A fitted model's guesses for possibly hypothetical materials:

compound	theory	remark	formation energy relative to the pure elements [eV/atom]
amorphous Si–B–O–N (34.1 at.% Si, 2.6 at.% B, 46.3 at.% O and 17.1 at.% N)	ML-r²SCAN+rVV10	a learned potential made the glass	-2.32
amorphous AgTeS (atomic ratio Ag:Te:S = 5:8:87)	ML-r²SCAN+rVV10	a learned potential made the glass	0.14
amorphous Ta61Zr17Si15Al7 oxide	ML-r²SCAN+rVV10	a learned potential made the glass	-3.12
a-Co-Fe-B-Zr (36 at.% Fe, 18 at.% B and 4 at.% Zr, balance Co)	ML-r²SCAN	a learned potential made the glass	-0.01
amorphous FeCoTiB (atomic ratio Fe:Co:Ti:B = 39:34:9:18)	ML-r²SCAN	a learned potential made the glass	-0.04
amorphous MgGaS (atomic ratio Mg:Ga:S = 46:18:36)	ML-r²SCAN+rVV10	a learned potential made the glass	-1.03
amorphous Ge24Sb33P5Te38	ML-r²SCAN+rVV10	a learned potential made the glass	0.08
amorphous C48Hf28Nb24 oxide	ML-r²SCAN+rVV10	a learned potential made the glass	-2.77